Estimates for ideal, clean interfaces

1. rhombohedral NaScO₂(101̄4) covered by antifluorite Rh₂P(110): estimated r²SCAN+rVV10 (remark: this method failed a lab check: work of separation) ideal work of separation 0.65 J/m²
2. trigonal Ta₂C(011̄1) covered by orthorhombic Ti₃B₄(001): estimated r²SCAN+rVV10 ideal work of separation 4.05 J/m²
3. Fd-3m MgSc2S4(100) on I4/mmm Sr2ZnN2(001): estimated r²SCAN+rVV10 ideal work of separation 0.99 J/m²
4. Pm-3m FeCo(110) on I4/mmm Na2HgO2(110): estimated r²SCAN+rVV10 (remark: this method failed a lab check: work of separation) ideal work of separation 2.39 J/m²
5. CaCu5-type ThIr₅(112̄1) covered by trigonal Ti₂O(0001): estimated r²SCAN+rVV10 ideal work of separation 5.8 J/m²
6. fcc Pd(110) covered by trigonal TiTe₂(0001): estimated r²SCAN+rVV10 ideal work of separation 1.77 J/m²
7. tetragonal Sr₃SiO₅(101) covered by hexagonal InN(0001)A: estimated r²SCAN+rVV10 ideal work of separation 1.86 J/m²
8. tetragonal TlSe(100) covered by hexagonal Zr₅Si₃(0001): estimated r²SCAN+rVV10 (remark: this method failed a lab check: work of separation) ideal work of separation 2.7 J/m²
9. tetragonal Sr₂TiO₄(001) covered by tetragonal Cu₂HgGeS₄(110): estimated r²SCAN+rVV10 ideal work of separation 0.61 J/m²
10. tetragonal FePt(100) covered by cubic LaMg(100): estimated r²SCAN+rVV10 ideal work of separation 3.53 J/m²
11. C15 ScNi₂(111) covered by tetragonal MoO₂(100): estimated r²SCAN+rVV10 ideal work of separation 3.16 J/m²
12. tetragonal LaCuOS(102) covered by tetragonal MoSi₂(110): estimated r²SCAN+rVV10 (remark: this method failed a lab check: work of separation) ideal work of separation 1.36 J/m²
13. cubic SrHg(111) covered by hexagonal Ru(101̄1): estimated r²SCAN+rVV10 ideal work of separation 2.62 J/m²
14. Pm-3m FeCo(110) on Pm-3m Pd3Sn(110): estimated r²SCAN+rVV10 ideal work of separation 3.53 J/m²
15. trigonal Ni₂In₃(101̄0) covered by α-V₂C(111): estimated r²SCAN+rVV10 ideal work of separation 3.18 J/m²
16. cubic NaBr(110) covered by fcc Al(111): estimated r²SCAN+rVV10 (remark: this method failed a lab check: work of separation) ideal work of separation 0.29 J/m²
17. tetragonal Bi₂OS₂(001) covered by rhombohedral BaTiO₃(112̄0): estimated r²SCAN+rVV10 ideal work of separation 0.53 J/m²
18. orthorhombic YGe(111) covered by fcc Pd(111): estimated r²SCAN+rVV10 ideal work of separation 3.53 J/m²
19. Fd-3m ZrW2(111) on Pnnm CrB4(001): estimated r²SCAN+rVV10 ideal work of separation 5.64 J/m²
20. bcc W(111) covered by tetragonal YSi₂(101): estimated r²SCAN+rVV10 ideal work of separation 4.16 J/m²
21. cubic TiRu(100) covered by monoclinic CuAl(112̄): estimated r²SCAN+rVV10 ideal work of separation 4.51 J/m²
22. B2 ErMg(111) covered by body-centered tetragonal In(101): estimated r²SCAN+rVV10 ideal work of separation 2.39 J/m²
23. Fe(110) in contact with Ta-terminated Ta₂B(001) (CuAl2 structure): estimated r²SCAN+rVV10 (remark: this method has passed no lab check, and failed one on pairs that react) ideal work of separation 5.15 J/m²
24. A-type Nd₂O₃(0001) covered by orthorhombic PdSi(111): estimated r²SCAN+rVV10 (remark: this method failed a lab check: work of separation) ideal work of separation 1.25 J/m²
25. Cmce Ga(100) on P63/mmc V2GaC(0001): estimated r²SCAN+rVV10 ideal work of separation 3.81 J/m²
26. fcc Pt(110) covered by hexagonal Ti(101̄0): estimated r²SCAN+rVV10 ideal work of separation 6.94 J/m²
27. orthorhombic FeP₂(101) covered by cubic Ge(100): estimated r²SCAN+rVV10 ideal work of separation 2.17 J/m²
28. orthorhombic antiperovskite Ba₃GeO(010) covered by C15 HfMo₂(100): estimated r²SCAN+rVV10 (remark: this method failed a lab check: work of separation) ideal work of separation 1.89 J/m²
29. B2 HoRh(110) covered by cubic ZrN(100): estimated r²SCAN+rVV10 ideal work of separation 2.34 J/m²
30. orthorhombic TlF(100) covered by hexagonal Ti₂AlC(0001): estimated r²SCAN+rVV10 (remark: this method failed a lab check: work of separation) ideal work of separation 1.02 J/m²
31. chalcopyrite MgGeAs₂(001) covered by CrB-type NiB(110): estimated r²SCAN+rVV10 (remark: this method failed a lab check: work of separation) ideal work of separation 2.05 J/m²
32. antiperovskite Ti₃InN(110) covered by monoclinic Nb₂Se₃(101̄): estimated r²SCAN+rVV10 ideal work of separation 2.43 J/m²